Estimates from a network trained on simulations (not simulated directly).

I4/mmm Bi2O2Se(103) on P63mc AlN(11-20) was studied in ML-r2SCAN+rVV10 (remark: this method failed a lab check), where its work of separation per unit area equals 1.44 J/m2.
Li<sub>2</sub>LaInSe<sub>4</sub> [I-42m] was studied in ML-r2SCAN and r2SCAN+rVV10, where its static relative permittivity equals 15.6.
Within ML-DFT-HSE06, Sr<sub>3</sub>Gd<sub>2</sub>W<sub>2</sub>O<sub>12</sub> [Pn-3m] is found to have an enthalpy of formation of -2.85 eV atom⁻¹.
an YTe contact to In<sub>2</sub>AsP(110) was studied in ML-DFT-r2SCAN, where its areal energy density of the interface equals -0.33 J/m2.